This document contains no calculations or measurements, only machine-learned estimates of what each named method would give. Some random noise has been added.

The estimated hybrid DFT (HSE06) functional places the binding energy (positive if they attract) (between neutral defects) for a vacancy–Be defect pair (V_Si–Be_Si) in zircon (ZrSiO4) at -0.14 eV.
Property: complex binding energy for neutral defects (positive = bound); system: Ni on Ca's site next to O on F's site in CaF2 (Fm-3m); estimated hybrid DFT (HSE06) value: 5.8 eV.
Estimated DFT (r2SCAN) puts the dopant segregation energy for one Sc atom in an interstitial position placed at the La3Se4 (relaxed from COD 1537932)-on-Ge(001) interface (remark: an idealized interface) at -1.83 eV.
This section concerns the complex formed by an As-on-Ge substitution and an interstitial vanadium atom in zinc blende Si0.5Ge0.5 (F-43m, ordered mixed crystal), whose binding energy (positive if they attract) (between neutral defects) in estimated hybrid DFT (HSE06) is 0.6 eV.
In the estimated r2SCAN+rVV10 description of an interface holding 5.6 atoms/nm² of O between Al(111) and C49-type TiSi2(010) (remark: this method has passed no lab check, and failed one on pairs that react), the relaxed separation energy per unit area is 1.42 J m-2.
If you need the binding energy of the complex (> 0 is attractive) for neutral defects for Pt in an interstitial position neighboring a Br-for-O substitution in anatase TiO₂, estimated hybrid DFT (HSE06) gives -0.3 eV.
In this work, the binding energy for the Se-on-S substitution and Na on the W sublattice on neighbouring sites in monolayer WS2 (remark: all defects neutral) at the estimated hybrid DFT (HSE06) level is about 0.5 eV.
Note on a vacancy of Ge next to Pd on Si's site in zinc-blende SiGe (F-43m, an ordered alloy): binding energy of the complex (neutral defects, positive if bound) with estimated hybrid DFT (HSE06) is 2.0 eV.
If estimated DFT (r2SCAN) is used for Ru(0001) on Si-terminated La2SiO5(010) with 8.1 O atoms per square nanometre trapped beneath the film (remark: not checked against measurements), the resulting work of adhesion (energy per area to part the interface into relaxed surfaces, leaving the impurity where the energy is lower) is 0.4 J m-2.
The estimated hybrid DFT (HSE06) number for the binding energy (positive = bound) for neutral defects of Au on Si's site next to interstitial Li in zinc-blende SiGe (F-43m, an ordered alloy) is about 1.24 eV.
Within estimated hybrid DFT (HSE06), the pairing energy for neutral pair from neutral constituents (positive if bound) for a Cl substitutional neighboring a Ta substitutional in silicon-I comes to about 2.2 eV.
For reference, the estimated hybrid DFT (HSE06) interstitial trapping energy for an interstitial Cl atom added to a vacancy decorated with three Sn on adjacent substitutional sites in elemental silicon (Si) (remark: all defects neutral) is 2.6 eV.
What does estimated hybrid DFT (HSE06) give for the incremental interstitial binding energy of an extra Ni atom between lattice sites bound to the vacancy-dopant cluster AlV in diamond-cubic Ge (remark: all defects neutral)? 2.7 eV.
Going by estimated r2SCAN+rVV10, the relaxed separation energy per unit area for an overlayer of Pd(111) on BaO-terminated BaSnO3(001) with 9.8 P atoms per square nanometre at the buried interface (remark: this method failed a lab check: a work of adhesion's change between two substrates) should be about 1.0 J m-2.
In the estimated hybrid DFT (HSE06) description of a defect pair of substitutional Br and a vanadium interstitial defect in elemental silicon-I, the binding energy for neutral defects (energy cost of separating the pair) is 1.5 eV.
